These calculated values have been blurred a little, so none is exact

monoclinic HfO2 in P21/c, Nb_Hf-V_O complex / approximate HSE06 / binding energy of the complex formed via Nb_Hf(+1) + v_O(+1) → Nb_Hf–v_O(+2) 0.37 eV